According to ML-r2SCAN+rVV10, amorphous Si58La25Al17 oxynitride with 10% N (remark: a learned potential made the glass) has a formation energy of -3.02 eV/atom.
According to ML-r2SCAN+rVV10, amorphous B55H21Si24 at 2.170 g/cm³ (remark: a learned potential made the glass) has a formation energy of 0.19 eV/atom.